Surrogate-model predictions

ML-estimated r2SCAN+rVV10 gives tetragonal LaCuOS (101) on top of α-BaCu2S2 (001) a work of separation of 1.5 J/m².